These calculated values have been blurred a little, so none is exact.

Method: approximate DFT-HSE06; property: migration barrier (along [1 2 -1]); structure: vanadium diffusing interstitially in rhombohedral lanthanum aluminate (LaAlO3) (R-3c, #167, rhombohedral, q=+2, unpaired electrons: 3); value: 1.20 eV.
With exchange and correlation described by approximate DFT-r2SCAN, the migration barrier (along [0 0 1]) for Sb diffusing interstitially in trigonal germanium dioxide (GeO2) (P3_121, #152, α-quartz, q=+3) is 0.90 eV.
At the approximate DFT-HSE06 level, the migration barrier (in all three dimensions) for Cu diffusing interstitially in cubic cadmium telluride (CdTe) (F-43m, #216, zinc-blende, q=+1) is 0.4 eV.
Q: What is the approximate DFT-HSE06 migration barrier (in all three dimensions) for La diffusing interstitially in cubic gallium arsenide (GaAs) (F-43m, #216, zinc-blende, q=+3)? A: 1.6 eV.
The short answer is that the approximate DFT-HSE06 migration barrier (within the (1 -1 2) plane) for Au diffusing interstitially in rhombohedral lanthanum aluminate (LaAlO3) (R-3c, #167, rhombohedral, q=-1) is 1.26 eV.
Approximate DFT-r2SCAN | Mo migration by the vacancy mechanism in NiSi2 (Fm-3m, fluorite-type, on Ni's site, paired with a vacancy of Ni) (remark: In r2SCAN the search met a form with two or more host atoms on other elements' sites, 2.7 eV under the path's top; The r2SCAN search in 96 sites also met a path whose top is at only about 2.5 eV) | migration barrier (in all three dimensions) | about 2.9 eV
For In diffusing interstitially in tetragonal hafnium silicate (HfSiO4) (I4_1/amd, #141, zircon-type, q=+3), the approximate DFT-HSE06 migration barrier (along [0 0 1]) is 0.80 eV.
